Surrogate-model predictions

Formula; Symmetry; System; Method; Result
fluorite calcium fluoride; -; Crᵢ–Hᵢ; estimated HSE06; association energy for Crᵢ••• + Hᵢ• -> (Crᵢ-Hᵢ)•••• (energy released on pairing) -1.2 eV
beta-gallium oxide; C2/m; Hf_Ga–Te_O; surrogate HSE06; association energy for Hf_Ga• + Te_O× -> (Hf_Ga-Te_O)• (energy released on pairing) -0.25 eV
germanium-I; -; Te_Ge–Hᵢ; ML-estimated HSE06; association energy for Te_Ge•• + Hᵢ′ -> (Te_Ge-Hᵢ)• (energy released on pairing) 1.3 eV
alpha-Al2O3; R-3c; Ti on Al's site next to interstitial Fe; ML-estimated HSE06; association energy for Ti_Al• + Feᵢ• -> (Ti_Al-Feᵢ)•• (energy released on pairing) -0.24 eV
anatase titanium dioxide; -; Fe_Ti–W_Ti; estimated HSE06; association energy for Fe_Ti′′ + W_Ti• -> (Fe_Ti-W_Ti)′ (energy released on pairing) 0.25 eV
zincblende zinc selenide; F4̄3m; V_Se–Feᵢ; estimated HSE06; association energy for V_Se× + Feᵢ× -> (V_Se-Feᵢ)× (energy released on pairing) 0.93 eV
rhombohedral lanthanum aluminate; -; K_Al–Cuᵢ; estimated HSE06; association energy for K_Al× + Cuᵢ•• -> (K_Al-Cuᵢ)•• (energy released on pairing) 0.47 eV
Cu2O; Pn-3m; Re on Cu's site next to a vacancy of O; surrogate HSE06; association energy for EF = Ev + Eg/2 (energy released on pairing) 0.17 eV
wurtzite aluminum nitride; P6₃mc; Mn_Al–Nᵢ; ML-predicted HSE06; association energy for Mn_Al′ + Nᵢ′′′ -> (Mn_Al-Nᵢ)′′′′ (energy released on pairing) -0.81 eV
monoclinic HfO2; P21/c; P on O's site next to interstitial Fe; estimated HSE06; association energy for P_O′ + Feᵢ′′ -> (P_O-Feᵢ)′′′ (energy released on pairing) 0.35 eV
zincblende cadmium telluride; F4̄3m; Se_Te–Ti_Cd; ML-predicted HSE06; association energy for Se_Te× + Ti_Cd× -> (Se_Te-Ti_Cd)× (energy released on pairing) 0.22 eV
HfZrO4; Pc; Ge on Hf's site next to Si on Hf's site, an ordered alloy; surrogate HSE06; association energy for Ge_Hf× + Si_Hf• -> (Ge_Hf-Si_Hf)• (energy released on pairing) 0.59 eV
orthorhombic Si₂N₂O (disilicon dinitride oxide); Cmc2₁; Be_Si–V_Si; ML-predicted HSE06; association energy for Be_Si′′ + V_Si× -> (Be_Si-V_Si)′′ (energy released on pairing) 0.58 eV
zincblende SiGe; -; Bi_Si–Zn_Ge, long-range-ordered alloy; ML-predicted HSE06; association energy for neutral pair from neutral constituents (energy released on pairing) 2.1 eV
hexagonal boron nitride; -; Li_B–Si_B; surrogate HSE06; association energy for Li_B′′ + Si_B• -> (Li_B-Si_B)′ (energy released on pairing) 2.39 eV
rutile SnO2; P42/mnm; Ta on Sn's site next to Ta on Sn's site; ML-predicted HSE06; association energy for Ta_Sn• + Ta_Sn• -> (Ta_Sn-Ta_Sn)•• (energy released on pairing) -0.21 eV
rutile germanium dioxide; P4₂/mnm; F_O–Fe_Ge; ML-HSE06; association energy for F_O• + Fe_Ge• -> (F_O-Fe_Ge)•• (energy released on pairing) -0.2 eV
CuAu-I ordered GaInAs₂; -; B_In–V_In, long-range-ordered alloy; ML-HSE06; association energy for EF = Ev + Eg/2 (energy released on pairing) 0.07 eV
romarchite (tin monoxide); -; B_Sn–Te_O; ML-HSE06; association energy for B_Sn′ + Te_O× -> (B_Sn-Te_O)′ (energy released on pairing) 0.75 eV
monoclinic zirconia; -; B_Zr–N_O; surrogate HSE06; association energy for B_Zr′ + N_O•••• -> (B_Zr-N_O)••• (energy released on pairing) 3.6 eV
ZB gallium arsenide; -; Zn incorporated on the Ga sublattice neighboring a vanadium interstitial; ML-predicted HSE06; association energy for n-type limit, EF = Ec (energy released on pairing) 0.31 eV
wurtzite ZnO; P63mc; P on O's site next to P on O's site; estimated HSE06; association energy for P_O• + P_O•• -> (P_O-P_O)••• (energy released on pairing) 2.23 eV
hexagonal lanthanum oxide; P3̄m1; Ca_La–Mnᵢ; ML-predicted HSE06; association energy for Ca_La′ + Mnᵢ× -> (Ca_La-Mnᵢ)′ (energy released on pairing) 0.27 eV
alpha-quartz SiO2; P3221; Na on Si's site next to interstitial K; surrogate HSE06; association energy for Na_Si× + Kᵢ• -> (Na_Si-Kᵢ)• (energy released on pairing) 1.72 eV
zinc-blende AlAs; F-43m; Ca on Al's site next to Li on Al's site; estimated HSE06; association energy for EF = Ev + Eg/2 (energy released on pairing) -0.38 eV
wurtzite GaN; P63mc; Cl on N's site next to Mo on Ga's site; ML-HSE06; association energy for Cl_N•• + Mo_Ga× + e⁻ -> (Cl_N-Mo_Ga)• (energy released on pairing) 0.88 eV
InGaZnO4; P2/m; Mg on Ga's site next to Si on O's site, an ordered alloy; ML-estimated HSE06; association energy for Mg_Ga′ + Si_O• -> (Mg_Ga-Si_O)× (energy released on pairing) 0.67 eV
c-silicon; -; Mg_Si–Liᵢ; ML-estimated HSE06; association energy for Mg_Si× + Liᵢ• -> (Mg_Si-Liᵢ)• (energy released on pairing) 0.53 eV
fluorite ceria; -; C_O–Si_Ce; ML-estimated HSE06; association energy for EF = Ev + Eg/2 (energy released on pairing) 2.2 eV
β-Si3N4; P63/m; Sr on Si's site next to Zr on Si's site; ML-predicted HSE06; association energy for n-type limit, EF = Ec (energy released on pairing) -1.64 eV
cubic indium phosphide; F4̄3m; Cd_In–Mn_In; ML-predicted HSE06; association energy for Cd_In′ + Mn_In• -> (Cd_In-Mn_In)× (energy released on pairing) 0.36 eV
bixbyite indium oxide; -; As_O–V_O; ML-HSE06; association energy for As_O• + V_O•• -> (As_O-V_O)••• (energy released on pairing) 0.21 eV